Estimates for ideal, clean interfaces

* CoSn2(110) (I4/mcm)/ThCu2P2(0001) (P-3m1) interface: ML-estimated r2SCAN+rVV10 (remark: this method failed a lab check: work of separation) W_sep 1 J/m2
* Nb3Se4(11-20) (P63/m)/HfH2(101) (I4/mmm) interface: ML-estimated r2SCAN+rVV10 W_sep 1 J/m2
* P6/mmm La10Si8O3(10-10) on Imm2 Cu2SnTe3(121): ML-estimated r2SCAN+rVV10 W_sep 1.8 J/m2
* Hf(0001) coating on rock salt-type ZrC(001): ML-estimated r2SCAN+rVV10 (remark: this method has passed no lab check, and failed one on pairs that react) W_sep 3.2 J/m2
* TaSi2(10-11) (P6422)/Ta5Si3(110) (I4/mcm) interface: ML-estimated r2SCAN+rVV10 W_sep 4.4 J/m2
* CaTe(100) (Fm-3m)/C(100) (Fd-3m) interface: ML-estimated r2SCAN+rVV10 W_sep 1.2 J/m2
* Cmc21 BaMgF4(010) on I4mm BaSrTi2O6(110) [perovskite (100)]: ML-estimated r2SCAN+rVV10 W_sep 0.8 J/m2
* TiN(100) (Fm-3m)/CuCrO2(1-102) (R-3m) interface: ML-estimated r2SCAN+rVV10 (remark: this method failed a lab check: work of separation) W_sep 2.1 J/m2